Estimated by a model fitted to DFT

- La(001) on Zr-ended Zr2SnC(0001) (211 MAX structure): ML-r²SCAN+rVV10 (remark: this method has passed no lab check, and failed one on pairs that react) work of separation 2.32 J/m²